Throughout this document, values are a machine-learned model's estimates of what the named functional would produce, not calculations or measurements. Some random noise has been added.

The predicted relaxed work of separation (impurity left on the energetically preferred surface) for the Ca(111)/aluminium diboride-type ScB2(10-11) boundary decorated with Si impurities at 3.2e14 cm⁻² (remark: not checked against measurements), using ML-predicted r2SCAN, is 1.7 J/m2.
With the ML-predicted r2SCAN+rVV10 functional, the relaxed film-substrate work of separation for Sn(100) in contact with TiSi(210) (FeB structure) across an interface containing O at 1.06 monolayer coverage (remark: this method has passed no lab check, and failed one on pairs that react) works out to 0.5 J/m2.
The ML-predicted r2SCAN value of the work of separation for the CuZn(110)/Sr2TiO4(001) (K2NiF4 structure) stack with 1.1e15 O atoms per square centimetre between the layers (remark: not checked against measurements) is 0.74 J/m².
[ML-predicted r2SCAN+rVV10] The relaxed work of separation (cost per unit area of detaching the film, with the impurity on the more favourable face) for a film of Ru(0001) on Ti-ended PbTiO3(100) (tetragonal perovskite structure) with 0.15 ML of Cr at the interface (remark: this method failed a lab check: a work of adhesion's change between two substrates) is about 2.30 J/m².
Applied to Re(0001) on β-silicon nitride-type Si3N4(0001) with 10.0 atoms of H per square nanometre between them (remark: this method failed its lab check), ML-predicted r2SCAN+rVV10 gives the relaxed adhesion energy (work per area to split the interface, minimized over which surface keeps the impurity) as about 1.77 J/m².
Going by ML-predicted r2SCAN+rVV10, the impurity-modified work of separation for Ca(111)/Ti-ended Ti2AlC(0001) (211 MAX structure) with a sheet density of 1.3e15 S atoms per cm² between film and substrate (remark: this method has passed no lab check, and failed one on pairs that react) should be 3.1 J/m².
Checked the ML-predicted r2SCAN+rVV10 interfacial work of separation for Ti(0001) in contact with rock salt-type ScN(001) across an interface containing 8.9 atoms/nm² of C (remark: this method failed its lab check) and got 2.05 J/m².
We consider the Bi(0001)/Sc-ended aluminium diboride-type ScB2(0001) interface with 9.0 atoms/nm² of S (remark: not checked against measurements), for which the ML-predicted r2SCAN relaxed separation energy per unit area is about 0.39 J/m2.
Property: film-substrate work of separation (including relaxation, with the impurity remaining on the surface where it is more stable); system: an interface holding 1.1e15 atoms/cm² of C between Rh(001) and polar orthorhombic hafnia-type ZrO2(100) (remark: not checked against measurements); ML-predicted r2SCAN value: 0.2 J/m2.
Our ML-predicted r2SCAN estimate of the relaxed adhesion energy (work per area to split the interface, minimized over which surface keeps the impurity) for an overlayer of Ag(111) on Ta-ended TaN(0001) (ε-TaN structure) with Mn at a coverage of 1/2 ML at the buried interface (remark: not checked against measurements) is 2.5 J/m².
We report the ML-predicted r2SCAN+rVV10 work of separation (relaxed separated slabs minus the joined interface, per unit area, with the impurity on its preferred side) for the Nb(110)/zircon-type HfSiO4(101) junction incorporating 1.4e15 F atoms per square centimetre (remark: this method failed a lab check: a work of adhesion's change between two substrates) as 0.57 J/m2.
In the case of Au(111) on Sr-ended cubic perovskite-type SrVO3(001) with a sheet density of 9.1e14 O atoms per cm² between them (remark: this method has passed no lab check, and failed one on pairs that react), the interfacial work of separation from ML-predicted r2SCAN+rVV10 is 1.3 J/m2.
When Ti-ended aluminium diboride-type TiB2(0001) covered first with Mn at 0.56 monolayer coverage and then with CuAu(101) (remark: this method has passed no lab check, and failed one on pairs that react) is treated with ML-predicted r2SCAN+rVV10, the relaxed adhesion energy (work per area to split the interface, minimized over which surface keeps the impurity) is 3.9 J/m².
For Ta(110) deposited over 2.9e14 Cl atoms per square centimetre on Sc2O3(110) (bixbyite structure) (remark: not checked against measurements), ML-predicted r2SCAN gives the relaxed interfacial work of separation as 0.7 J/m2.
